Surrogate-model predictions

compound & theory & remark & result \\
\hline
fcc Pt (100) on triclinic Ca$_{2}$V$_{2}$O$_{7}$ (001) & ML-estimated r²SCAN+rVV10 & this method failed a lab check: work of separation & work of separation (WoS) 1 J/m2 \\
orthorhombic ZrPtGe (001) on hexagonal Hf (10-11) & ML-estimated r²SCAN+rVV10 & - & work of separation (WoS) 4.3 J/m2 \\
Fm-3m RbCl(100) on I41/a CaWO4(001) & ML-estimated r²SCAN+rVV10 & - & work of separation (WoS) 0.3 J/m2 \\
orthorhombic LaScO$_{3}$ (100) on tetragonal CuInSe$_{2}$ (110) & ML-estimated r²SCAN+rVV10 & - & work of separation (WoS) 1.1 J/m2 \\
hexagonal Mg (0001) on hexagonal GaS (0001) & ML-estimated r²SCAN+rVV10 & this method failed a lab check: work of separation & work of separation (WoS) 0.3 J/m2 \\
orthorhombic ZrPtGe (100) on rhombohedral NaHoS$_{2}$ (10-14) & ML-estimated r²SCAN+rVV10 & this method failed a lab check: work of separation & work of separation (WoS) 1.9 J/m2 \\
Cmcm ScGe(001) on Pm-3m LaMg(111) & ML-estimated r²SCAN+rVV10 & - & work of separation (WoS) 1.9 J/m2 \\
orthorhombic ScSi (111) on cubic BeSe (110) & ML-estimated r²SCAN+rVV10 & this method failed a lab check: work of separation & work of separation (WoS) 0.9 J/m2 \\
Ca (111)/Nb$_{2}$O$_{5}$ (110) interface & ML-estimated r²SCAN+rVV10 & this method failed a lab check: a work of adhesion's change between two substrates & interfacial cleavage energy 3 J/m2 \\
orthorhombic NiSi (001) on rhombohedral InSe (0001) & ML-estimated r²SCAN+rVV10 & this method failed a lab check: work of separation & work of separation (WoS) 0.5 J/m2 \\
rhombohedral LiPb (01-12) on tetragonal TaAs (103) & ML-estimated r²SCAN+rVV10 & - & work of separation (WoS) 1.2 J/m2 \\
Pd (001)/Ta$_{2}$Si (101) interface & ML-estimated r²SCAN+rVV10 & this method has passed no lab check, and failed one on pairs that react & interfacial cleavage energy 4.6 J/m2 \\
rhombohedral Ni$_{3}$C (10-14) on rhombohedral MoB$_{2}$ (10-11) & ML-estimated r²SCAN+rVV10 & - & work of separation (WoS) 4.8 J/m2 \\
P63/mmc Ti2AlN(0001) on I4/mmm ZrH2(101) & ML-estimated r²SCAN+rVV10 & - & work of separation (WoS) 3.3 J/m2 \\
hexagonal Sc$_{5}$Si$_{3}$ (0001) on cubic SnTe (111) & ML-estimated r²SCAN+rVV10 & this method failed a lab check: work of separation & work of separation (WoS) 2.1 J/m2 \\
hexagonal Pd$_{2}$Si (0001) on tetragonal NiF$_{2}$ (110) & ML-estimated r²SCAN+rVV10 & this method failed a lab check: work of separation & work of separation (WoS) 0.9 J/m2 \\
α-V$_{3}$S (110) on monoclinic Pt$_{5}$Se$_{4}$ (001) & ML-estimated r²SCAN+rVV10 & - & work of separation (WoS) 2.2 J/m2 \\
orthorhombic PtSi (101) on hexagonal Ru (0001) & ML-estimated r²SCAN+rVV10 & - & work of separation (WoS) 3.7 J/m2 \\
orthorhombic PdF$_{4}$ (010) on trigonal SiO$_{2}$ (10-10) & ML-estimated r²SCAN+rVV10 & - & work of separation (WoS) 2.6 J/m2 \\
L21 Co$_{2}$FeAl (100) on hexagonal NbB$_{2}$ (0001) & ML-estimated r²SCAN+rVV10 & - & work of separation (WoS) 5.7 J/m2 \\
rhombohedral RbTmO$_{2}$ (10-14) on cubic Cu$_{3}$VS$_{4}$ (110) & ML-estimated r²SCAN+rVV10 & - & work of separation (WoS) 1 J/m2 \\
bcc W (110) on cubic ScSb (100) & ML-estimated r²SCAN+rVV10 & - & work of separation (WoS) 2.7 J/m2 \\
orthorhombic Zr$_{3}$AlN (021) on tetragonal AgGaSe$_{2}$ (101) & ML-estimated r²SCAN+rVV10 & this method failed a lab check: work of separation & work of separation (WoS) 2.3 J/m2 \\
rhombohedral LaSb$_{5}$O$_{12}$ (10-14) on cubic MgTe$_{2}$ (110) & ML-estimated r²SCAN+rVV10 & - & work of separation (WoS) 1.4 J/m2 \\